{"compound": "Ni3Nb2O8", "space_group": "Cmce", "method": "ML-r2SCAN+U", "cv at 298 K [J g⁻¹ K⁻¹]": 0.50}
{"compound": "C12H13CdBrO6La2", "space_group": "P21, No. 4", "method": "ML-r2SCAN+rVV10 shifted to the HSE06 gap", "real part of the complex refractive index at 589 nm": 1.8}
{"compound": "Fr2MnTe2", "space_group": "Ibam, No. 72", "method": "ML-r2SCAN+rVV10", "band gap pressure coefficient [meV/GPa]": 13}
{"compound": "BaYAgTeSe2", "space_group": "Cmcm, No. 63", "method": "ML-r2SCAN+rVV10 shifted to the HSE06 gap", "real part of the complex refractive index at 589 nm": 2.9}